Surrogate-model predictions

crystal  functional  remark  work of separation (WoS) [J/m2]
cubic ScAl3(110)/hexagonal Be(10-11) junction  estimated r2SCAN+rVV10  -  2.58
AlB2-type YSi2(10-10)/cubic NaCl(100) junction  estimated r2SCAN+rVV10  this method failed a lab check: work of separation  0.3
Im-3m Cs(100) on Fm-3m PbS(110)  estimated r2SCAN+rVV10  this method failed a lab check: work of separation  0.67
cubic HfC(100)/rock-salt KF(100) junction  estimated r2SCAN+rVV10  this method failed a lab check: work of separation  0.38
tetragonal NbP(001)/chalcopyrite AgAlTe2(101) junction  estimated r2SCAN+rVV10  this method failed a lab check: work of separation  2.42
orthorhombic Co2Si(100)/cubic Nb3Pt(100) junction  estimated r2SCAN+rVV10  -  5.37
orthorhombic Mo2C(111)/bcc W(100) junction  estimated r2SCAN+rVV10  -  5.9
I41/amd Sn(101) on Fm-3m LaH2(110)  estimated r2SCAN+rVV10  -  1.35
cubic BaMoO3(110)/hexagonal CuScO2(10-10) junction  estimated r2SCAN+rVV10  this method failed a lab check: work of separation  1.22
Cmc21 Si2N2O(010) on Cmcm Ca3VN3(010)  estimated r2SCAN+rVV10  -  2.61
tetragonal BaTe2(101)/cubic AlP(100) junction  estimated r2SCAN+rVV10  -  0.92
tetragonal Mo5Si3(101)/cubic ScPt3(111) junction  estimated r2SCAN+rVV10  -  4.16